Neural-network predictions (not first-principles results).

compound; space group; method; result
V9In4N6; P3m1; ML-r²SCAN; predicted band gap 0.00 eV
amorphous Al15As6Se30Te49; -; an ML model of a learned potential; ρ 4.92 g/cm3
Y2ScInO (100); P4/mmm, No. 123; ML-r²SCAN; electron work function 3.00 eV
Sr2CdWO6 (10-1); P2_1/c, No. 14; ML-r²SCAN; surface energy 1.10 J/m^2